Surrogate-model predictions

compound & system & method & result \\
\hline
diamond-cubic C & vacancy-assisted diffusion of substitutional Al on C sites, q=0 & estimated DFT (r2SCAN) & migration barrier 8.28 eV \\
cassiterite (SnO2) & S at the O position paired with In at the Sn position (S_O–In_Sn) & ML-hybrid DFT (HSE06) & pairing energy (positive if bound) for (In_Sn–S_O)^{•••} from In_Sn′ + S_O^{••••} 2.38 eV \\